Learned estimates of DFT results for known or invented materials (not calculations):

ML-r²SCAN predicts that the (-112) surface of Rb2ScGa9C2Se3S9 (space group P-1) has an ionization potential (IP) of 5.33 eV.

ML-r²SCAN+rVV10 gives the (100) surface of Sn4SiS3 (space group I4/mmm) a workfunction of 4.15 eV.

ML-r²SCAN+U+rVV10 predicts that the (100) surface of Cu5MnO6 (space group C2/m) has an ionization potential (IP) of 5.56 eV.

ML-r²SCAN+rVV10 predicts that AgCuTlPd4 (space group Cmme, No. 67) has a bulk modulus K of 150 GPa.